Estimated by a model fitted to DFT

According to estimated r²SCAN+rVV10, Fd-3m SrPd2(110) on F-43m CdTe(110) (remark: this method failed a lab check: work of separation) has an ideal work of separation of 1.36 J/m2.

According to estimated r²SCAN+rVV10, Fm-3m Cu(111) on R-3m MgCN2(01-12) (remark: this method failed a lab check: work of separation) has an ideal work of separation of 0.63 J/m2.